1. Ti9In4Fe3C16 (No. 156): ML-r2SCAN estimated E_gap 0.00 eV
2. Ta2Nb5 (I4/mmm): ML-r2SCAN K0 182 GPa
3. Hf4CuSi4 on Si(111): ML-r2SCAN with HSE06 band edges (remark: this method failed a lab check) n-type Schottky barrier height 0.35 eV
4. (2 0 -1) AlCuSr surface (No. 12): ML-r2SCAN electron work function 2.39 eV
5. SrY7Sn16Pt40 (Pm): ML-r2SCAN plasma frequency 2.36 eV
6. (1 0 0) AlFr2F6 surface (No. 225): ML-r2SCAN electron work function 6.36 eV
7. Ba4Nb2O9 (P-6), (10-10) surface: ML-r2SCAN ionization potential 3.76 eV
8. Cu2CdGeTe3Se (Cm), Se vacancy, in the growth that favours it most: ML-r2SCAN+rVV10 with HSE06 band edges (remark: further charges may be stable) energy of defect formation with the Fermi level at the gap centre 1.69 eV
9. (1 -1 0) Cu3VTm2Li2O10 surface (No. 2), from the bulk band edges: ML-r2SCAN+U (remark: 4f levels left out) ionization potential 5.77 eV
10. fcc Au (111) covered by tetragonal Sn (100): ML-r2SCAN+rVV10 (remark: this method failed a lab check) W_sep 1.63 J/m^2
11. Nb2SrO6 (No. 14), hydrogen interstitial defect (H_i): ML-r2SCAN with HSE06 band edges (remark: further charges may be stable) charge-state transition level (0/+) referenced to the VBM 4.13 eV
12. Cs2Ti6Ga3C19 (C2/c), Ga and Ti on each other's sites, charge: 0: ML-r2SCAN formation energy of a close antisite pair 2.90 eV
13. film of orthorhombic OsAs2 (101) on cubic KMgF3 (100): ML-r2SCAN+rVV10 with HSE06 band edges valence-band edge of OsAs2 above that of KMgF3 4.73 eV
14. La2PNSe4 (Pnma): ML-r2SCAN electronic contribution to the dielectric constant from r2SCAN 7.16
15. (1 0 0) HgPbRb2O4 surface (No. 82): ML-r2SCAN ionization potential 5.36 eV
16. Ta3Ti (P4/nmm): ML-r2SCAN E_form 0.04 eV per atom
17. V7Sn8O22 (No. 12), neutral vacant tin site (Va_Sn), Sn-rich: ML-r2SCAN+U defect formation enthalpy ΔHf 1.05 eV
18. Cs4Mg3H10 (Cmce), Ba on Cs's site: ML-HSE06 (remark: further charges may be stable) charge-state transition level (0/+) referenced to the VBM 3.92 eV
19. (1 1 0) CaSrCs2P2 surface (No. 59): ML-r2SCAN ionization potential 2.04 eV
20. (1 0 3) Nd4Si2O7S3 surface (No. 141), from the bulk band edges: ML-HSE06 (remark: 4f levels left out) ionization potential 5.72 eV
21. monolayer SnSe on Ir(111): ML-r2SCAN+rVV10 unrelaxed work of separation W_sep 1.81 J/m^2
22. CdHgTeS (No. 160), neutral vacant sulfur site (Va_S), S-rich: ML-r2SCAN+rVV10 defect formation enthalpy ΔHf 1.87 eV
23. (10-12) Mn6YSi6 surface (No. 191): ML-r2SCAN electron work function 4.02 eV
24. LiMgInSe3 (Cm), (201) surface, from the bulk band edges: ML-HSE06 ionization potential 6.53 eV